Machine-learning estimates, not calculations

pyrite-type CuS2(110) on orthorhombic SiS2(010)
functional: ML-predicted r²SCAN+rVV10
remark: this method failed a lab check: work of separation
work of separation W_sep: 0.2 J/m^2

trigonal Hf2N2S(0001) on trigonal SrMg2Sb2(0001)
functional: ML-predicted r²SCAN+rVV10
work of separation W_sep: 0.8 J/m^2

β-Mo2N(101) on orthorhombic TcP3(100)
functional: ML-predicted r²SCAN+rVV10
remark: this method failed a lab check: work of separation
work of separation W_sep: 3.9 J/m^2

CsCl-type HoHg(110) on orthorhombic Ba2ZnSb2(010)
functional: ML-predicted r²SCAN+rVV10
remark: this method failed a lab check: work of separation
work of separation W_sep: 1 J/m^2